Machine-learning estimates, not calculations

- Sn-terminated SrSnO3(010)–Rh(001) interface: ML-r²SCAN+rVV10 (remark: this method failed a lab check: a work of adhesion's change between two substrates) W_sep 2.32 J m⁻²
- HfSi(210)–Hf(0001) interface: ML-r²SCAN+rVV10 (remark: this method has passed no lab check, and failed one on pairs that react) W_sep 3.9 J m⁻²
- I-4 Zr3Te(100) on P-3m1 Ta2C(01-11): ML-r²SCAN+rVV10 W_sep 3.09 J m⁻²
- NbIr3(100) [Pm-3m]/Na2S(111) [Fm-3m]: ML-r²SCAN+rVV10 (remark: this method failed a lab check: work of separation) W_sep 0.83 J m⁻²
- P21/m PbTi3O7(001) on R-3m Ba2NF(0001): ML-r²SCAN+rVV10 W_sep 1.35 J m⁻²
- Mg2V2O7(010) [P-1]/Ba4Sb2O(101) [I4/mmm]: ML-r²SCAN+rVV10 W_sep 0.9 J m⁻²
- B-terminated YB2(0001)–Sb(0001) interface: ML-r²SCAN+rVV10 (remark: this method has passed no lab check, and failed one on pairs that react) W_sep 1.53 J m⁻²
- TiAl(101) [P4/mmm]/TaGe2(10-11) [P6222]: ML-r²SCAN+rVV10 W_sep 3.1 J m⁻²
- Ni3C(10-14) [R-3c]/Ta4N5(001) [I4/m]: ML-r²SCAN+rVV10 W_sep 3.45 J m⁻²
- Pt(111) [Fm-3m]/ZrNi3(0001) [P63/mmc]: ML-r²SCAN+rVV10 W_sep 4.82 J m⁻²
- TaB2(0001) [P6/mmm]/Sn(100) [I41/amd]: ML-r²SCAN+rVV10 W_sep 3.2 J m⁻²
- HfO2(110) [Fm-3m]/GaN(11-20) [P63mc]: ML-r²SCAN+rVV10 W_sep 1.52 J m⁻²
- Dy(10-10) [P63/mmc]/TiO2(100) [P42/mnm]: ML-r²SCAN+rVV10 (remark: this method failed a lab check: work of separation) W_sep 2.66 J m⁻²
- P63/mmc Zn(10-10) on P-31m PbSb2O6(11-20): ML-r²SCAN+rVV10 (remark: this method failed a lab check: work of separation) W_sep 1.42 J m⁻²
- CuAu(101) on PtSi(011) (MnP structure): ML-r²SCAN+rVV10 (remark: this method has passed no lab check, and failed one on pairs that react) W_sep 2.35 J m⁻²
- CuSe2(101) [Pnnm]/CaSnO3(010) [Pnma]: ML-r²SCAN+rVV10 (remark: this method failed a lab check: work of separation) W_sep 0.56 J m⁻²